At the ML-r²SCAN level, the a-HfO2/Re interface, with 2 O/nm² at the interface (remark: a learned potential made the glass; this method failed a lab check) shows an effective work function of the metal on the dielectric of 4.32 eV.
At the ML-r²SCAN level, the a-Al2O3/Mo3Si interface, with 4.5 O/nm² at the interface (remark: a learned potential made the glass; this method failed a lab check) shows an effective work function of the metal on the dielectric of 4.66 eV.
According to ML-r²SCAN, the a-HfO2/crystalline VWC2 interface (remark: a learned potential made the glass; this method failed a lab check) has an effective work function of the metal on the dielectric of 4.39 eV.
According to ML-r²SCAN, the a-ZrO2/crystalline NbC interface, with 7 O/nm² at the interface (remark: a learned potential made the glass; this method failed a lab check) has an effective work function of the metal on the dielectric of 4.03 eV.